Estimated by a model fitted to DFT

crystal	theory	remark	work of separation [J/m²]
cubic LiZn(111)/fcc Al(110)	estimated r2SCAN+rVV10	-	1.5
P4/mmm TiAl(001) on Fm-3m Ni(100)	estimated r2SCAN+rVV10	-	5.8
P2/c MgWO4(010) on P41212 TeO2(101)	estimated r2SCAN+rVV10	-	0.6
P63/mmc Hf(10-10) on F-43m CdSe(100)	estimated r2SCAN+rVV10	this method failed a lab check: work of separation	2.6